Approximate values from a learned model for real and hypothetical materials (not first-principles results).

Within ML-HSE06 + SOC, Tl6Zn2Sn2Te6Se3 (R3m) is found to have a mean electron mass of 0.3 electron masses.
Na3TaSe4 (I-43m, No. 217) was studied in ML-r2SCAN+rVV10, where its mean electron mass equals 1.1 electron masses.